Machine-learning estimates for materials that may not exist.

At the ML-r2SCAN+U level, Mn₃PO₈ (C222) shows a me* of 2.0 mₑ.